## WAg7Sr16N8 in No. 25
ML-r²SCAN results
plasma frequency ω_p: 1.9 eV

## Pt2IrRh2 in No. 71
ML-r²SCAN results
plasma frequency ω_p: 7.4 eV

## Zn2PdCa8 in No. 12
ML-r²SCAN results
plasma frequency ω_p: 2.8 eV

## Al2SrBa3 in No. 123
ML-r²SCAN results
plasma frequency ω_p: 2.8 eV